## Cd(0001) on O-ended PdCoO2(0001) (delafossite structure)
ML-r2SCAN+rVV10 results
remark: this method failed a lab check
contact angle: 0 degrees

## WO₂(111) (tugarinovite structure)/Fe(110) interface
ML-r2SCAN+rVV10 results
remark: this method failed a lab check
contact angle: 96 degrees

## W-terminated WC(0001) (tungsten carbide structure)/Cr(110) interface
ML-r2SCAN+rVV10 results
remark: this method failed a lab check
contact angle: 54 degrees

## Fe(110) on Mo5Si3(101) (W5Si3 structure)
ML-r2SCAN+rVV10 results
remark: this method failed a lab check
contact angle: 59 degrees

## AlF₃(112̄0) (rhombohedral trifluoride structure)/Na(110) interface
ML-r2SCAN+rVV10 results
remark: this method failed a lab check
contact angle: 51 degrees

## LiYF₄(112) (scheelite structure)/Ag(111) interface
ML-r2SCAN+rVV10 results
remark: this method failed a lab check
contact angle: 133 degrees

## Pb(001) on Pd2Si(11−21) (Fe2P structure)
ML-r2SCAN+rVV10 results
remark: this method failed a lab check
contact angle: 0 degrees

## Ca(001) on W-ended WC(0001) (tungsten carbide structure)
ML-r2SCAN+rVV10 results
remark: this method failed a lab check
contact angle: 0 degrees

## BaSO₄(001) (baryte structure)/Fe(110) interface
ML-r2SCAN+rVV10 results
remark: this method failed a lab check
contact angle: 142 degrees

## Sb(0001) on LaAlO3(10−10) (rhombohedral perovskite structure)
ML-r2SCAN+rVV10 results
remark: this method failed a lab check
contact angle: 78 degrees

## AlN(101̄0) (wurtzite structure)/W(110) interface
ML-r2SCAN+rVV10 results
remark: this method failed a lab check
contact angle: 103 degrees

## YPO₄(100) (zircon structure)/Cu(111) interface
ML-r2SCAN+rVV10 results
remark: this method failed a lab check
contact angle: 128 degrees